Estimates from a network trained on simulations for real and hypothetical materials.

When largely disordered Ir₃La on top of ZrO₂, with 7 O/nm² at the interface is calculated with ML-r2SCAN meta-GGA (remark: a learned potential made the glass; this method failed a lab check), the effective metal work function is 4.52 eV. We ran ML-r2SCAN meta-GGA on largely disordered In₃Ca on top of HfSiO₄, with 7 O/nm² at the interface (remark: a learned potential made the glass; this method failed a lab check) and found that its effective metal work function is 4.39 eV. When crystalline TaVC2 on amorphous Al2O3 with 7 O/nm² between them is calculated with ML-r2SCAN meta-GGA (remark: a learned potential made the glass; this method failed a lab check), the effective metal work function is 4.57 eV. We ran ML-r2SCAN meta-GGA on crystalline AlRuN₂ on top of HfO₂, with 2 O/nm² at the interface (remark: a learned potential made the glass; this method failed a lab check) and found that its effective metal work function is 4.48 eV. We ran ML-r2SCAN meta-GGA on largely disordered Al₃Cu on top of HfO₂, with 7 O/nm² at the interface (remark: a learned potential made the glass; this method failed a lab check) and found that its effective metal work function is 3.48 eV. When PdSi on top of ZrO₂ is calculated with ML-r2SCAN meta-GGA (remark: a learned potential made the glass; this method failed a lab check), the effective metal work function is 4.06 eV. We ran ML-r2SCAN meta-GGA on BeNb on amorphous HfO2 with 7 O/nm² between them (remark: a learned potential made the glass; this method failed a lab check) and found that its effective metal work function is 3.94 eV. When Ba₃Zr on top of HfO₂ is calculated with ML-r2SCAN meta-GGA (remark: a learned potential made the glass; this method failed a lab check), the effective metal work function is 3.25 eV.